Within ML-r2SCAN meta-GGA, Na5Tm4Ge4O16F [I-4] is found to have a spacing of the two lowest CBs of 1.53 eV.